tetragonal FeNi2O4 in I41/amd, (001) surface
functional: ML-r²SCAN
isotropic surface stress f (tensile positive): 1.27 N/m

triclinic C14H15As3S3 in P-1
functional: ML-r²SCAN+rVV10
energy spacing of the two uppermost valence bands: 0.062 eV